Estimates, from a fitted model

ML-estimated E_g [eV]
KCaCl3 (Pm-3m) is 7.79
AlTl2GaSe4 is 1.72
Mg3Sc6Cd4Se2S14 is 2.38
InP0.93Sb0.07 (F-43m) is 1.20
orthorhombic BiSeCl0.42I0.58 (#62) is 1.39
Cu0.92Li0.08BiSeTe is 0.36
CsLuCdSe3 is 2.53
Li0.3TaCu0.7N2 is 1.46
K0.8Rb0.2GaS2 is 3.46
TiGe3O8 is 3.57
La2CdSe4 is 1.92
CaZn2InN3 is 1.68
Sr3Pr0.4Sm3.6S9 is 2.65
Ag2EuSiS4 is 2.27
KTb2TlSe4 is 1.84
Al0.77Ga0.23P is 2.45